{"formula": "rhombohedral PdCoO2(01-12) on top of cubic Si(100)", "xc": "ML-r2SCAN+rVV10", "shortest distance across [Å]": 1.72}